Machine-learning estimates, not calculations

Within ML-estimated HSE06, Sn on the Si sublattice with one Ga atom in place of a host Si atom as its nearest neighbour in α-quartz SiO2 is found to have a binding energy (positive if they attract) (Ga_Si(-1) + Sn_Si(0) → Ga_Si–Sn_Si(-1)) of -0.05 eV.

Within ML-predicted HSE06, P occupying one O site immediately neighbouring the Zr_Sn substitutional defect in rutile SnO2 is found to have a pair binding energy at total charge +3 of 0.52 eV.

Within ML-predicted HSE06, a complex of beryllium at a boron site and sulfur at a nitrogen site in h-BN is found to have a binding energy (positive if they attract) (Be_B(-1) + S_N(+1) → Be_B–S_N(0)) of 1.72 eV.

Within ML-HSE06, a complex of Li at an interstitial site and the Ti-on-Ga substitution at nearest-neighbour separation in ZB GaAs is found to have a stabilization energy of the pair in Ti_Ga(0) + Li_i(+1) → Ti_Ga–Li_i(+1) of 0.05 eV.

Within ML-predicted HSE06, a single Ni interstitial and an empty N lattice site side by side in wurtzite GaN is found to have a binding energy at E_F = the conduction band's bottom of 1.69 eV.

One Fe atom in an interstitial position in the first coordination shell of Li occupying one Zn site in wurtzite ZnO was studied in surrogate HSE06, where its charge-conserving binding energy for Li_Zn(-1) + Fe_i(+1) → Li_Zn–Fe_i(0) equals 1.05 eV.

A complex of a Cl_C substitution and Ru on the C site in 3C-SiC [F-43m] was studied in surrogate HSE06, where its binding energy (positive if they attract) (between neutral defects) equals 0.68 eV.

C occupying one As site next to one Cl atom in an interstitial position in cubic BAs was studied in ML-HSE06, where its association energy for C_As(-1) + Cl_i(0) → C_As–Cl_i(-1) equals 0.94 eV.

Within ML-estimated HSE06, a substitutional titanium atom next to interstitial vanadium in Si is found to have an association energy (Fermi level in the middle of the gap, energy cost of separating the pair) of 0.46 eV.

Within ML-predicted HSE06, the W_Hf-Y_Hf complex in polar orthorhombic HfO2 is found to have a binding energy (Fermi level at mid-gap) of 0.44 eV.

Within ML-estimated HSE06, a complex of Ca replacing an Al atom and a K interstitial in alpha-Al2O3 [R-3c] is found to have a binding energy evaluated at the valence band's top of -0.05 eV.

Within ML-predicted HSE06, In on the Y sublattice next to a single Ge atom replacing Y in bixbyite Y2O3 is found to have a complex binding energy for total charge -2 of 0.17 eV.